Surrogate-model predictions

* rhombohedral KTbS₂ (0001)/rhombohedral ZrCl₂ (0001) interface: ML-predicted r2SCAN+rVV10 work of separation 0.15 J/m²
* β-Ta₂N (0001)/monoclinic NbAs₂ (001) interface: ML-predicted r2SCAN+rVV10 work of separation 4.38 J/m²